Estimated by a model fitted to DFT

Crystal	Functional	Remark	Work of separation [J/m²]
film of hexagonal Ru7B3(10-10) on hexagonal LiO(10-10)	estimated r2SCAN+rVV10	this method failed a lab check: work of separation	2.37
film of hexagonal Mo2GaC(0001) on hexagonal K3Sb(10-10)	estimated r2SCAN+rVV10	this method failed a lab check: work of separation	1.24
R-3m MoB2(10-14) on Pmn21 Cu2CdGeS4(010)	estimated r2SCAN+rVV10	this method failed a lab check: work of separation	1.54
Fm-3m Na2Se(111) on P4/nmm LaOF(100)	estimated r2SCAN+rVV10	-	0.81
film of cubic Ni3Si(110) on cubic BaSe(100)	estimated r2SCAN+rVV10	this method failed a lab check: work of separation	1.49
film of cubic Nb(100) on cubic CaS(100)	estimated r2SCAN+rVV10	this method failed a lab check: work of separation	1.17
film of orthorhombic Pd2B(110) on cubic Fe(110)	estimated r2SCAN+rVV10	-	3.41
rutile-structured SiO2(100) with a Pt(001) overlayer	estimated r2SCAN+rVV10	this method failed a lab check: a work of adhesion's change between two substrates	0.37
film of orthorhombic Zn2PN3(100) on monoclinic ZrSe3(001)	estimated r2SCAN+rVV10	-	0.45
P6/mmm VB2(10-12) on Fm-3m YSb(100)	estimated r2SCAN+rVV10	-	2.55
I4/m Zr5Te4(100) on R-3m RbSmO2(10-14)	estimated r2SCAN+rVV10	this method failed a lab check: work of separation	0.47
film of orthorhombic Ca3Ti2O7(110) on cubic CoAl2O4(111)	estimated r2SCAN+rVV10	-	1.87